Estimates from a network trained on simulations for possibly hypothetical materials.

compound, space group, case, theory, remark, acceptor ionization energy (0/-1) [eV]
thallium monotelluride (TlTe), R3m, vacant Tl site (VTl), ML-r2SCAN+rVV10 with HSE06 band edges, further charges may be stable, 0.0
scandium vanadate (ScVO₄), I4₁/a, substitutional Mn impurity at the vanadium site (Mn_V), ML-r2SCAN with HSE06 band edges, further charges may be stable, 2.5
AgZn₂GaS₄, I4̄2m, substitutional F impurity at the S site (FS), ML-HSE06, further charges may be stable, 2.1
silicon nitride (Si₃N₄), Fd3̄m, substitutional Ti impurity at the Si site (TiSi), ML-r2SCAN with HSE06 band edges, further charges may be stable, 4.2